{"formula": "LiNb₂CO₂", "sg": "P3̄m1, no. 164", "xc": "ML-r²SCAN", "remark": "without LO-TO splitting", "highest-frequency Γ mode without LO–TO splitting [cm-1]": 681}
{"formula": "Si₅As₆O₂₅", "sg": "P3̄1m, no. 162", "xc": "ML-r2SCANh", "remark": "without LO-TO splitting", "highest-frequency Γ mode without LO–TO splitting [cm-1]": 1124}